Formula	Symmetry	System	Functional	Remark	Result
Hf17In20Se63 glass	-	-	ML-r2SCAN+rVV10	a learned potential made the glass	Young's modulus 38.6 GPa
Ru2Ir	Cm	-	ML-r²SCAN	-	energy of formation -0.02 eV per atom
NbLi6RbO6	P-1	-	ML-r²SCAN	-	mean electron mass 5.9 electron masses
MgTiCuAl	F-43m	-	ML-r²SCAN	-	energy of formation -0.15 eV per atom
amorphous Sr0.7Y0.3O0.7N0.3 on 4H-SiC	-	-	ML-r2SCAN with hybrid band edges	a learned potential made the glass; this method failed a lab check	electron barrier -0.81 eV
Ge/Si1−xGex (x = 0.71875) heterojunction, coherently strained to (110)-oriented Si0.75Ge0.25	-	-	ML-HSE06+SOC	this method failed a lab check	electron barrier from the first layer into the second -0.04 eV
Cr3Sr	Pm-3m	chromium–strontium anti-site defect pair, charge: 0	ML-r²SCAN	-	energy to exchange two nearby atoms 2.23 eV
TaSi2 (0001) covered by Cd (0001)	-	-	ML-r2SCAN+rVV10	this method failed a lab check	work of separation 1.76 J/m²
TiPt8 contact on diamond (001)	-	-	ML-r2SCAN with HSE06 band edges	this method failed a lab check	electron barrier 4.42 eV
Zr-terminated Zr2SnC (0001) covered by Au (001)	-	-	ML-r2SCAN+rVV10	this method failed a lab check	work of separation 4.33 J/m²
MoO2 (100) (P42/mnm)/RhPO4 (10-10) (P3121) interface	-	-	ML-r2SCAN+rVV10	this method failed a lab check	work of separation 1.14 J/m²
GaInAg2Se4	I-4	point defect Ag_In, under the most favorable growth conditions for the defect	ML-r2SCAN+rVV10 with HSE06 band edges	further charges may be stable	formation energy with Fermi level in mid gap 0.96 eV
SnPdMg6	P4/mmm	-	ML-r²SCAN	-	estimated band gap 0.00 eV
As2TeO6 in bilayer form	-	-	ML-r2SCAN+rVV10	this method failed a lab check	work of separation 0.422 J/m²
Ba5Ta4O15	P-3m1	-	ML-r²SCAN	-	mean linear thermal expansion at 300 K 11.1 ppm/K
crystalline W3MoC4 deposited on Al2O3, interfacial oxygen 2 nm⁻²	-	-	ML-r²SCAN	a learned potential made the glass	unrelaxed work of separation 1.96 J/m²
Tl2Si4O9	P63/m	-	ML-r2SCAN+rVV10	-	mean electron mass 0.70 electron masses
Rh8LiNa15F48	P3	(01-11) slab	ML-r²SCAN	-	surface energy 0.28 J/m²
Ge0.9P0.1O2.05/Ge7Sn insulator-semiconductor interface	-	-	ML-r2SCAN with hybrid band edges	a learned potential made the glass; this method failed a lab check	electron barrier 1.93 eV
Fm-3m Cu(100) on P2/c InNbO4(110)	-	-	ML-r2SCAN+rVV10 with HSE06 band edges	this method failed a lab check	electron barrier 1.37 eV
SrTi2O5	Pnma	(001) surface	ML-r²SCAN	-	surface energy 0.86 J/m²
Zn4AlLi2AsS8	Cm	(010) slab	ML-r2SCAN+rVV10	-	ionization potential 5.87 eV
Y3ThSb4	Cmmm	(201) slab	ML-r2SCAN+rVV10	-	work function 3.67 eV
PaCo2Rb2O6	Cm	-	ML-HSE	-	estimated band gap 2.57 eV
Si0.37Zn0.36Mg0.15Hf0.12O1.49 glass	-	-	ML-r2SCAN+rVV10	a learned potential made the glass	formation energy -2.68 eV/atom
Ge14Sb20Se59Te7 glass	-	-	ML-r2SCAN+rVV10	a learned potential made the glass	Young's modulus 16.9 GPa
Pt	-	dilute Sb impurity	ML-r²SCAN	-	heat of solution from its element -0.57 eV
Pt5Ir5Sn2Nb2Sc2	Cmmm	(110) slab	ML-RPBE	-	surface energy 1.49 J/m²
Sc3PTe2	C2/m	-	ML-r2SCAN+rVV10	-	bulk modulus 78 GPa
Zr(C2O4)Cl·3H2O	P21/c	-	ML-r2SCAN+rVV10	-	hole mass 10.2 m_e
crystalline VC deposited on HfO2	-	-	ML-r²SCAN	a learned potential made the glass; this method failed a lab check	effective work function 4.51 eV
IrRh5Cr2	Amm2	-	ML-r²SCAN	-	energy of formation -0.15 eV per atom